formula & space group & system & functional & remark & result \\
\hline
Co4TeO8 & P-1 & Co vacancy & ML-r2SCAN with HSE06 band edges & further charges may be stable & transition level above valence band (+1/0) 0.54 eV \\
titanium (Ti) & P6/mmm, #191 & dilute Ge solute & ML-DFT-r2SCAN & - & heat of solution from its element -1.34 eV \\
Li$_{2}$C$_{2}$N$_{8}$·2H$_{2}$O & P-1, #2 & - & ML-DFT-HSE06 & - & electronic permittivity 2.54 \\
AlGaAs$_{2}$ (001)–Pt$_{3}$In interface & - & - & ML-r2SCAN with HSE06 band edges & this method failed a lab check & electron barrier 0.97 eV \\